# Approximate values from a learned model for known or invented materials (not simulated directly)

[ML-r2SCAN+rVV10] MnBa2As2 [Ibam]: predicted band gap = 0.98 eV
[ML-r2SCAN+rVV10] Ba2Fe2Rh [R-3m], (10-17) surface: E_vac − EF = 2.56 eV
[ML-HSE06+SOC] interface of ZnCdSe (37.5% Zn) with Al0.4375Ga0.5625As0.4375Sb0.5625 on a (001) Zn0.375Cd0.625Se substrate (remark: this method failed a lab check): conduction band discontinuity ΔEc (positive if higher in Al0.4375Ga0.5625As0.4375Sb0.5625) = 0.82 eV
[ML-r2SCAN with HSE06 band edges] BiPO4 [P21/m], Pb on Bi's site, in the growth that favours it most (remark: further charges may be stable): defect formation energy with EF halfway between the VBM and CBM = -0.04 eV
[ML-r2SCAN] BaY3Pd4 [P4/mmm]: plasma frequency = 4.64 eV
[ML-r2SCAN+U] GeRuO4 [P2_1/c]: heat of formation = -1.54 eV per atom
[ML-HSE06] Ga5Ni3Zn4O16 [P-1]: predicted band gap = 1.71 eV
[ML-r2SCAN+rVV10] GaCu4Te5 [R3m]: plasma frequency = 3.32 eV
[ML-r2SCAN] Pd3Ge [I4/mcm]: heat of formation = -0.43 eV per atom
[ML-r2SCAN with HSE06 band edges] Mo6Al2ScN15 [P-1], vanadium at the Al position, at the defect's most favorable μ limit (remark: further charges may be stable): defect formation energy with EF halfway between the VBM and CBM = 0.25 eV
[ML-r2SCAN+rVV10] CuY11Se9S8 [R-3m]: predicted band gap = 1.56 eV
[ML-r2SCAN] Tm5AlSiIr5 [P3m1]: plasma frequency = 2.94 eV
[ML-r2SCAN] IrSrO3 [P6_3/mmc], (11-22) facet: E_vac − EF = 4.51 eV
[ML-r2SCAN] TaHo2NaO6 [P2_1/c]: modulus of rigidity (G) = 70 GPa
[ML-r2SCAN] MgPb/amorphous HfO2 (remark: a learned potential made the glass; this method failed a lab check): Φm,eff = 3.37 eV
[ML-HSE06] Hg3ZrS2F6 [P21/c]: ion-clamped dielectric constant = 3.72